Estimated by a model fitted to DFT

When a nearest-neighbor Li_{i}–Cu_{Be} pair in wurtzite BeO (P63mc, no. 186) is calculated with ML-estimated HSE, the complex binding energy (neutral defects, isolated defects minus complex) is 6 eV.